Estimated by a model fitted to DFT

When Pd_Ti + V_Ti complex in rock-salt TiC is calculated with surrogate r2SCAN, the migration barrier is 4.67 eV.
We ran ML-predicted HSE06 on N substituting for O with Mn at an interstitial site as its nearest neighbour in monoclinic HfO2 (remark: shallow levels aren't counted) and found that its -1/-2 ionization level above the VBM is 4.7 eV.
When a nearest-neighbor pair of a Na_i interstitial and an extra, interstitial H atom in zinc-blende SiGe (F-43m) (an ordered alloy) is calculated with surrogate HSE06, the binding energy when E_F lies at mid-gap is 0.72 eV.
We ran ML-HSE06 on a nearest-neighbor pair of interstitial Co and a vacancy on the Si site in diamond cubic Si (Fd-3m) and found that its fixed-charge binding energy for v_Si(-2) + Co_i(0) → v_Si–Co_i(-2) is 2.01 eV.